ML estimates (not simulated directly):

ML-r2SCAN run on SnGa2O4 in R3m finished: max. polar LO freq. = 787 cm^-1
ML-r2SCAN run on Na3Zn12GaSbP9 in C2 finished: max. polar LO freq. = 362 cm^-1
ML-r2SCAN+U+rVV10 and HSE06 run on brucite-type cobalt(II) hydroxide finished: max. polar LO freq. = 3768 cm^-1
ML-r2SCAN run on ZnSi2O5 in C2/c finished: max. polar LO freq. = 1202 cm^-1
ML-r2SCAN+rVV10 and r2SCAN run on Rb3Lu2Br9 in R-3c finished: max. polar LO freq. = 213 cm^-1
ML-r2SCAN run on C2O in Cmcm finished: max. polar LO freq. = 1813 cm^-1
ML-r2SCAN+U+rVV10 and HSE06 run on K3CrS3 in C2/m finished: max. polar LO freq. = 406 cm^-1
ML-PBEsol+U run on scheelite-type KOsO4 finished: max. polar LO freq. = 906 cm^-1
ML-r2SCAN run on K3ZnH5 in I4/mcm finished: max. polar LO freq. = 1550 cm^-1
ML-r2SCAN and r2SCAN+rVV10 run on Dy7GaHg2Cl26 in P212121 finished: max. polar LO freq. = 320 cm^-1
ML-r2SCAN run on LaSn3NbW3O16 in P1 finished: max. polar LO freq. = 958 cm^-1
ML-r2SCAN+U and HSE06 run on MgTiTeO6 in P312 finished: max. polar LO freq. = 770 cm^-1
ML-r2SCAN+U and HSE06 run on Cs2Co3V2O8(OH)2 in C2/m finished: max. polar LO freq. = 3614 cm^-1
ML-r2SCAN run on Bi4PdO7 in C2/m finished: max. polar LO freq. = 650 cm^-1
ML-r2SCAN and r2SCAN+rVV10 run on ordered In0.875Ga0.125P in F-43m finished: max. polar LO freq. = 353 cm^-1
ML-r2SCAN and r2SCAN+rVV10 run on ordered Ba0.5Sr0.5La2Se2S2 in P1 finished: max. polar LO freq. = 287 cm^-1
ML-r2SCAN+rVV10 and r2SCAN run on K3ReTeO8 in R3m finished: max. polar LO freq. = 943 cm^-1
ML-r2SCAN and r2SCAN+rVV10 run on Ag2BiInS4 in P2/c finished: max. polar LO freq. = 277 cm^-1
ML-r2SCAN run on K3CdH5 in I4/mcm finished: max. polar LO freq. = 1489 cm^-1
ML-r2SCAN+U+rVV10 and HSE06 run on CoMnS2 in P-4m2 finished: max. polar LO freq. = 353 cm^-1
ML-r2SCAN and r2SCAN+rVV10 run on LiTlSe in P422 finished: max. polar LO freq. = 387 cm^-1
ML-r2SCAN run on CaAg2Se2 in P-3m1 finished: max. polar LO freq. = 227 cm^-1
ML-r2SCAN+U and HSE06 run on Ga2V4O9 in C2/c finished: max. polar LO freq. = 737 cm^-1
ML-r2SCAN and HSE06 run on CaNbF6 in C2/m finished: max. polar LO freq. = 642 cm^-1
ML-r2SCAN+U+rVV10 and HSE06 run on Tl6MnCl8 in Fm-3m finished: max. polar LO freq. = 203 cm^-1
ML-r2SCAN+rVV10 and r2SCAN run on BeSi2S in R3m finished: max. polar LO freq. = 636 cm^-1
ML-r2SCAN run on Ra2GeF8 in C2/m finished: max. polar LO freq. = 650 cm^-1
ML-r2SCAN and r2SCAN+rVV10 run on NdBi2F9 in Cm finished: max. polar LO freq. = 495 cm^-1
ML-r2SCAN run on K2Se2O7 in P-1 finished: max. polar LO freq. = 990 cm^-1
ML-r2SCAN run on NZP-type CsHf2(PO4)3 finished: max. polar LO freq. = 1228 cm^-1
ML-r2SCAN run on Sr3MgRu2O9 in P-3m1 finished: max. polar LO freq. = 791 cm^-1
ML-r2SCAN and r2SCAN+rVV10 run on Ac2AlTe3 in C2/m finished: max. polar LO freq. = 271 cm^-1